Predictions of a model fitted to DFT for materials that may not exist (not simulated directly)

crystal; symmetry; case; method; remark; result
ordered Mg0.75Cd0.25O(110); #139; -; an ML model of the study of adsorption in HSE06 (starting from r2SCAN's structures); -; oxygen adsorption energy calculated with the HSE06 hybrid functional 3.2 eV
Nb7CuPt2Rh; P4/mmm; -; ML-r²SCAN; -; shear elastic modulus 77 GPa
amorphous Ti0.48Ba0.25La0.22Zr0.05O1.64; -; -; ML-r2SCAN with HSE06's shift; "a learned potential made the glass; this method failed a lab check"; predicted Tauc gap 4.6 eV
BaSr2VMo3As2O16; #2; -; ML-r2SCAN+U; -; effective mass (holes) 9 m0
AgIn2PS2; #119; silver monovacancy (V_Ag), in the growth that favours it most; ML-r2SCAN+rVV10 with HSE06 band edges; further charges may be stable; midgap formation energy 0.8 eV
C16H12BF4FeNO2; P-1; C and H on each other's sites, charge: 0; ML-r²SCAN; -; formation energy of a pair of neighbouring anti-site defects 0.9 eV
LaZr8ScIn2Ru6; #164; -; ML-PBEsol; -; ΔHf -0.5 eV/atom
silver; #194; dilute Al impurity; ML-r²SCAN; -; enthalpy of dissolution of the solute from its elemental form -0.2 eV